Estimated by a model fitted to DFT

ferroelectric orthorhombic HfO2, hafnium-tungsten pair (Hf(i)–W(Hf)) | ML-DFT-HSE06 (remark: shallow levels aren't counted) | (4+/3+) defect level below the bottom of the conduction band: 2.5 eV
4H-SiC (P6_3mc, hexagonal), silicon-site vanadium paired with silicon-site bismuth | ML-predicted DFT-HSE06 | binding energy ((Bi(Si)-vanadium(Si))^0 formed from Bi(Si)^1+ + vanadium(Si)^1-, energy cost of separating the pair): 0.66 eV